{"compound": "K4InI5", "space_group": "#139", "method": "ML-r2SCAN+rVV10", "electron band mass [m0]": 0.4}
{"compound": "AcI3", "space_group": "#194", "method": "ML-r2SCAN+rVV10", "electron band mass [m0]": 0.7}